Compound & Space group & Theory & ρλ along the most favorable axis [×10⁻¹⁶ Ω m²] \\
\hline
YZn9In2 & R-3m & ML-r2SCAN & 13.9 \\
Ho2RhPtP4 & Amm2 & ML-r2SCAN & 15.4 \\
La2InZr2Pt7 & R-3m & ML-r2SCAN & 18.5 \\
YLaNiCu & Amm2 & ML-r2SCAN & 12.2 \\
LaAuZn & Imm2 & ML-r2SCAN & 15.0 \\
Y3Zr2Ge2 & Immm & ML-r2SCAN & 18.7 \\
Sr2Ir6Sb3 & R-3 & ML-r2SCAN & 24.4 \\
Ba4PdPt & Pm & ML-r2SCAN & 50.9 \\
Fe4PdZn5 & P4/mmm & ML-r2SCAN & 10.2 \\
ReO(PO4) & C2/c & ML-r2SCAN & 13.7 \\
Mo3HgO & Cmcm & ML-r2SCAN & 9.5 \\
Pd9NiZn2 & P4/mmm & ML-r2SCAN & 9.2 \\
Ni4TePd14S3 & Imm2 & ML-r2SCAN & 18.4 \\
TmRuSi2 & Pnma & ML-r2SCAN & 16.0 \\
CaNi2GaGe & P4/nmm & ML-r2SCAN & 9.1 \\
MnCd2ZnC & P4/mmm & ML-r2SCAN & 16.2 \\